crystal  symmetry  system  method  remark  result
ZnIn2SSe3  P1  Sn on the In site (Sn_{In}), growth conditions most conducive to defect formation  ML-r2SCAN+rVV10 with HSE06 band edges  further charges may be stable  formation energy at the VBM for charge state -1 2.8 eV
C15H12FMn3O2  P-1  -  ML-r2SCAN+rVV10 shifted to the HSE06 gap  -  direct absorption onset at α = 1 μm⁻¹ 4.0 eV
cubic Y2C3(110)/cubic NiMnSb(110) interface  -  -  ML-r2SCAN+rVV10  -  contact potential V_c -1.6 eV
ZrMo2InN  P4/mmm  -  ML-r²SCAN  -  bandwidth of spin-wave excitations 200 meV
Ba6P2Bi  Immm  -  ML-r²SCAN  -  formation enthalpy with spin-orbit coupling -1.0 eV atom⁻¹
Cs3MoF8  I-42m  -  ML-r2SCAN+U  -  magnetisation μ_0M 0.05 T
BaCa2(SiO3)2F2  Cmcm  Te on the F site (Te_{F})  ML-r2SCAN with HSE06 band edges  further charges may be stable  trap depth E_c − E_t (-1/0) 3.9 eV
LaZn2AsGe  I4mm  -  ML-r²SCAN  -  ρλ along the most favorable axis 25 ×10⁻¹⁶ Ω m²
ZnCa3O4  Cmmm  -  ML-r2SCAN + spin-orbit coupling  -  spin-splitting coefficient α_CB 0.000 eV Å
SrMg2LaCo  P4/mmm  -  ML-r²SCAN  -  Ranganathan–Ostoja-Starzewski anisotropy index 0.9
Sr2LaGaO5  Ima2  -  ML-r2SCAN shifted to the HSE06 gap  -  double refraction at long wavelengths 0.024
interface between Pb(001) and ZnAl2O4(001)  -  -  ML-r2SCAN+rVV10  this method failed a lab check  interfacial work of adhesion (bounded above by 2γ of the metal) 0.40 J m-2